A fitted model's guesses for possibly hypothetical materials

At the ML-DD-RSH-CAM level, substitutional iodine on the oxygen site in LiCuO in I4/mmm (remark: further charges may be stable) shows an acceptor ionization energy (0/-) of 2.57 eV.
According to ML-r2SCAN+rVV10 with HSE06 band edges, substitutional chlorine on the selenium site in Cd<sub>2</sub>ZnTe<sub>2</sub>Se in Cmc2<sub>1</sub> (remark: further charges may be stable) has an acceptor ionization energy (0/-) of 1.73 eV.
At the ML-HSE06 level, Sn on As's site in Cu6Hg3As4S12 in R3 (remark: further charges may be stable) shows an acceptor ionization energy (0/-) of 0.09 eV.
According to ML-r2SCAN with HSE06 band edges, substitutional hafnium on the nitrogen site in SrMg<sub>3</sub>TiN<sub>4</sub> in I4<sub>1</sub>/a (remark: further charges may be stable) has an acceptor ionization energy (0/-) of 2.63 eV.
According to ML-r2SCAN with HSE06 band edges, substitutional nitrogen on the oxygen site in CuNbO<sub>3</sub> in C2/m (remark: further charges may be stable) has an acceptor ionization energy (0/-) of 0.58 eV.
According to ML-r2SCAN+rVV10 with HSE06 band edges, substitutional chromium on the tin site in ordered ZnSnAs<sub>1.5</sub>P<sub>0.5</sub> in C2 (remark: further charges may be stable) has an acceptor ionization energy (0/-) of 0.58 eV.
According to ML-HSE06, substitutional bromine on the oxygen site in Sr<sub>4</sub>Nb<sub>2</sub>O<sub>9</sub> in P6<sub>3</sub>/m (remark: further charges may be stable) has an acceptor ionization energy (0/-) of 4.34 eV.
According to ML-r2SCAN+rVV10 with HSE06 band edges, a selenium vacancy in ordered CuAlSe<sub>1.5</sub>S<sub>0.5</sub> in Cm (remark: further charges may be stable) has an acceptor ionization energy (0/-) of 1.52 eV.
According to ML-HSE06, substitutional tin on the antimony site in Sr<sub>3</sub>Al<sub>3</sub>Ge<sub>2</sub>SbO<sub>14</sub> in P321 (remark: further charges may be stable) has an acceptor ionization energy (0/-) of 1.13 eV.
At the ML-r2SCAN with HSE06 band edges level, substitutional nitrogen on the oxygen site in CaAlSiO<sub>4</sub>F in C2/c (remark: further charges may be stable) shows an acceptor ionization energy (0/-) of 2.84 eV.
According to ML-HSE06, C on As's site in As2O5 in P212121 (remark: further charges may be stable) has an acceptor ionization energy (0/-) of 1.49 eV.
According to ML-r2SCAN with HSE06 band edges, a fluorine vacancy in RbLuF<sub>4</sub> in Pmma (remark: further charges may be stable) has an acceptor ionization energy (0/-) of 7.93 eV.
According to ML-r2SCAN with HSE06 band edges, substitutional silver on the aluminum site in ordered Ga<sub>0.75</sub>Al<sub>0.25</sub>N in Cm (remark: further charges may be stable) has an acceptor ionization energy (0/-) of 1.73 eV.
According to ML-HSE06, F on Se's site in Na2BiSbSe4 in C2 (remark: further charges may be stable) has an acceptor ionization energy (0/-) of 1.14 eV.
At the ML-HSE06 level, Se on Zn's site in ZnIn2Se4 in I4/m (remark: further charges may be stable) shows an acceptor ionization energy (0/-) of 1.59 eV.
According to ML-HSE06, substitutional arsenic on the tellurium site in AgAuAl<sub>2</sub>Te<sub>4</sub> in I-42m (remark: further charges may be stable) has an acceptor ionization energy (0/-) of 0.34 eV.